ML-r2SCAN+rVV10 gives B0.54Ti0.46 glass (2.836 g/cm3) (remark: a learned potential made the glass) a per-atom formation energy of -0.24 eV atom⁻¹.